P42/mnm RuO2(110) on Pbam Pb3O4(100), fit 2 was studied in ML-r2SCAN+rVV10 with HSE06 band edges (remark: this method failed a lab check), where its electron barrier equals 0.44 eV.